* HfSO₄·H₂O (#15): ML-r²SCAN+U bulk modulus B 72 GPa
* Ti₃Zn₄Al₂ (#12): ML-DFT-r2SCAN bulk modulus B 118 GPa